Surrogate-model predictions

estimated r²SCAN+rVV10 run on SnF4(001) [I4/mmm]/LiCl(100) [Fm-3m] interface finished: work of separation = 0.14 J m-2